## Li$_{3}$V$_{2}$BiP$_{6}$H$_{3}$O$_{24}$ (space group Pma2, no. 28)
ML-DFT (r2SCAN) results
B$_{0}$: 62 GPa